Machine-learning estimates, not calculations

Formula	Symmetry	Case	Functional	Remark	Result
zinc-blende GaAs	F4̄3m, no. 216	vanadium diffusing interstitially, singly positive	surrogate r2SCAN	-	migration barrier 0.95 eV
wurtzite GaN	P6₃mc, no. 186	Ag_Ga–Beᵢ	ML-predicted HSE06	-	binding energy (positive if they attract) (Ag_Ga(-1) + Be_i(+2) → Ag_Ga–Be_i(+1)) 1.91 eV
diamond cubic Si	Fd3̄m, no. 227	Cuᵢ–Hᵢ	ML-predicted HSE06	shallow levels aren't counted	transition level above valence band (+2/0) 0.04 eV
3C-SiC	F4̄3m, no. 216	vacancy-mediated Cl diffusion on the Si sublattice, singly negative	surrogate HSE06	-	migration barrier 4.97 eV